At the ML-r2SCAN+rVV10 level, orthorhombic Si2N2O(100)/cubic ZnTe(110) (remark: this method failed a lab check) shows a work of separation per unit area of 1.47 J/m².